| compound | symmetry | system | method | remark | result |
|---|---|---|---|---|---|
| KSrBiWO₆ | P4₂/nnm, #134 | Bi vacancy, in the growth that favours it most | ML-r2SCAN with HSE06 band edges | further charges may be stable | formation energy with Fermi level in mid gap 0.59 eV |
| CaB₄S₇ | Pmn2₁, #31 | N replacing S, in the growth that favours it most | ML-r2SCAN with HSE06 band edges | further charges may be stable | formation energy with Fermi level in mid gap 1.20 eV |
| PtS (platinum(II) sulfide) | P4₂/m, #84 | F replacing S, in the growth that favours it most | ML-r2SCAN with HSE06 band edges | further charges may be stable | formation energy with Fermi level in mid gap 0.99 eV |
| AgBiSCl₂ | Cmcm, #63 | Pb replacing Bi, in the growth that favours it most | ML-r2SCAN with HSE06 band edges | further charges may be stable | formation energy with Fermi level in mid gap 0.01 eV |
| Ca₃AlP₃ (calcium aluminum phosphide) | Cmce, #64 | Al vacancy, in the growth that favours it most | ML-r2SCAN+rVV10 with HSE06 band edges | further charges may be stable | formation energy with Fermi level in mid gap 2.20 eV |
| CdZn₃Se₄ (cadmium zinc selenide) | P4̄3m, #215 | Mg interstitial | an ML model of the study of a defect (r2SCAN, against HSE06's band edges) | further charges may be stable | defect's formation energy in mid-gap, under the growth that favours it 1.10 eV |
| CsCd2Br5 | I4/mcm | Cd vacancy, in the growth that favours it most | ML-r2SCAN+rVV10 with HSE06 band edges | further charges may be stable | formation energy with Fermi level in mid gap 1.31 eV |
| Ca₂InNb₃O₁₀ (calcium indium niobium oxide) | P2₁/m, #11 | native O interstitial | an ML model of the study of a defect (r2SCAN, against HSE06's band edges) | further charges may be stable | defect's formation energy in mid-gap, under the growth that favours it 1.13 eV |
| SrMg₂P₂ (strontium magnesium phosphide) | P3̄m1, #164 | native Mg interstitial, in the growth that favours it most | ML-r2SCAN with HSE06 band edges | further charges may be stable | formation energy with Fermi level in mid gap 0.40 eV |
| VPS₄ | C2/m, #12 | Cl replacing S, in the growth that favours it most | ML-r2SCAN+rVV10 with HSE06 band edges | further charges may be stable | formation energy with Fermi level in mid gap 0.81 eV |
| MgHg₂Se₃ (magnesium mercury selenide) | Imm2, #44 | Sm replacing Hg, in the growth that favours it most | ML-r2SCAN+rVV10 with HSE06 band edges | further charges may be stable | formation energy with Fermi level in mid gap 0.81 eV |
| ThNI | P4/nmm | Se on I's site, in the growth that favours it most | ML-r2SCAN+rVV10 with HSE06 band edges | further charges may be stable | formation energy with Fermi level in mid gap 0.34 eV |